Surrogate-model predictions for possibly hypothetical materials

Within ML-r²SCAN with HSE06 band edges, Se vacancy in CuBe2GaSe4 (I-42m) (in the growth that favours it most) (remark: further charges may be stable) is found to have a defect formation energy with EF halfway between the VBM and CBM of 2.38 eV.
S replacing N (S(N)) in BaSi2O2N2 (Pbcn, #60) (growth conditions giving the lowest defect formation energy) was studied in ML-r²SCAN with HSE06 band edges (remark: further charges may be stable), where its defect formation energy with EF halfway between the VBM and CBM equals 3.36 eV.